K$_{3}$GdCl$_{6}$ (#5) by ML-r2SCAN+rVV10 -> E(VB) − E(VB−1) in the spin channel of the valence-band maximum 0.01 eV
Cu$_{3}$(TeO$_{3}$)$_{2}$N$_{2}$ (#12) by ML-r2SCAN+rVV10 -> E(VB) − E(VB−1) in the spin channel of the valence-band maximum 0.04 eV
Sr2Ag3US6 (C2/m) by ML-r2SCAN -> E(VB) − E(VB−1) in the spin channel of the valence-band maximum 0.09 eV
Mn$_{2}$Zn$_{3}$SeF$_{11}$ (#4) by ML-r2SCAN+U+rVV10 -> E(VB) − E(VB−1) in the spin channel of the valence-band maximum 0.04 eV
OsCl4 (Cmce) by ML-r2SCAN+rVV10 -> E(VB) − E(VB−1) in the spin channel of the valence-band maximum 0.01 eV
NiSn(PO$_{4}$)$_{2}$ (#146) by ML-r2SCAN+U -> E(VB) − E(VB−1) in the spin channel of the valence-band maximum 0.01 eV
KTcMo3As2O16 (Ibam) by ML-r2SCAN+U -> E(VB) − E(VB−1) in the spin channel of the valence-band maximum 0.00 eV
Ag$_{2}$CoH$_{2}$F$_{8}$ (#12) by ML-r2SCAN -> E(VB) − E(VB−1) in the spin channel of the valence-band maximum 0.07 eV